Machine-learning estimates for real and hypothetical materials (not simulated directly).

Within ML-DFT-r2SCAN, Tl2GeF6 [P-3m1] is found to have a conduction-band effective mass of 0.63 m0.